Estimates for ideal, clean interfaces

Crystal	Method	Remark	Interfacial work of separation [J/m^2]
Cmcm TiSi2(010) on R-3 CaPdF6(10-11)	ML-predicted r²SCAN+rVV10	this method failed a lab check: work of separation	4.21
Zr(0001) coating on Sr-terminated SrZrO3(101)	ML-predicted r²SCAN+rVV10	this method failed a lab check: a work of adhesion's change between two substrates	1.53